Estimates from a network trained on simulations for materials that may not exist (not first-principles results)

amorphous SiO2/HfO2 with an oxide layer of 50% Sr and 50% Ti, at 3.6×10¹⁴ cations/cm² / ML-DFT (r2SCAN) (remark: a learned potential made the glass; this method failed a lab check; the HfO2 is largely crystalline) / threshold shift -0.628 V
amorphous SiO2/HfO2 interface modified by an oxide layer of 75 at.% Li and 25 at.% Nb on a cation basis / ML-DFT (r2SCAN) (remark: a learned potential made the glass; this method failed a lab check; the HfO2 is largely crystalline) / threshold shift -0.805 V
amorphous SiO2/HfO2 interface modified by an oxide layer of 50 at.% Ta and 50 at.% Th on a cation basis / ML-DFT (r2SCAN) (remark: a learned potential made the glass; this method failed a lab check; the HfO2 is largely crystalline) / threshold shift -0.253 V
amorphous SiO2/HfO2 with an oxide layer of 75% Tc and 25% C / ML-DFT (r2SCAN) (remark: a learned potential made the glass; this method failed a lab check; the HfO2 is largely crystalline) / threshold shift -0.269 V
amorphous SiO2/HfO2 with an oxide layer of 75% Li and 25% Pb / ML-DFT (r2SCAN) (remark: a learned potential made the glass; this method failed a lab check; the HfO2 is largely crystalline) / threshold shift -0.993 V
amorphous SiO2/HfO2 interface modified by an oxide layer of 50 at.% Lu and 50 at.% Ti on a cation basis / ML-DFT (r2SCAN) (remark: a learned potential made the glass; this method failed a lab check; the HfO2 is largely crystalline) / threshold shift -0.091 V
amorphous SiO2/HfO2 interface modified by an oxide layer of 50 at.% Ba and 50 at.% Ti on a cation basis / ML-DFT (r2SCAN) (remark: a learned potential made the glass; this method failed a lab check; the HfO2 is largely crystalline) / threshold shift -0.776 V
amorphous SiO2/HfO2 interface modified by an oxide layer of 50 at.% Ta and 50 at.% La on a cation basis / ML-DFT (r2SCAN) (remark: a learned potential made the glass; this method failed a lab check; the HfO2 is largely crystalline) / threshold shift -0.364 V
amorphous SiO2/HfO2 with an oxide layer of 50% Ag and 50% Zr / ML-DFT (r2SCAN) (remark: a learned potential made the glass; this method failed a lab check; the HfO2 is largely crystalline) / threshold shift -0.677 V
a-SiO2/a-HfO2 (Sc oxide layer, 3.6×10¹⁴ cations cm⁻²) / ML-DFT (r2SCAN) (remark: a learned potential made the glass; this method failed a lab check; the HfO2 is largely crystalline) / threshold shift -0.118 V
amorphous SiO2/HfO2 interface modified by an oxide layer of 50 at.% B and 50 at.% La on a cation basis / ML-DFT (r2SCAN) (remark: a learned potential made the glass; this method failed a lab check; the HfO2 is largely crystalline) / threshold shift -0.466 V
amorphous SiO2/HfO2 with an oxide layer of 75% Dy and 25% Tb / ML-DFT (r2SCAN) (remark: a learned potential made the glass; this method failed a lab check; the HfO2 is largely crystalline) / threshold shift -0.394 V
amorphous SiO2/HfO2 interface modified by an oxide layer of 75 at.% Ta and 25 at.% Sr on a cation basis / ML-DFT (r2SCAN) (remark: a learned potential made the glass; this method failed a lab check; the HfO2 is largely crystalline) / threshold shift -0.440 V
amorphous SiO2/HfO2 with a mixed-oxide dipole layer (50% In, 50% Sc, 10.9×10¹⁴ cations/cm²) / ML-DFT (r2SCAN) (remark: a learned potential made the glass; this method failed a lab check; the HfO2 is largely crystalline) / threshold shift -0.121 V
amorphous SiO2/HfO2 interface modified by an oxide layer of 75 at.% Y and 25 at.% Dy on a cation basis / ML-DFT (r2SCAN) (remark: a learned potential made the glass; this method failed a lab check; the HfO2 is largely crystalline) / threshold shift -0.390 V
amorphous SiO2/HfO2 interface modified by an oxide layer of 75 at.% Ga and 25 at.% Sc on a cation basis / ML-DFT (r2SCAN) (remark: a learned potential made the glass; this method failed a lab check; the HfO2 is largely crystalline) / threshold shift 0.048 V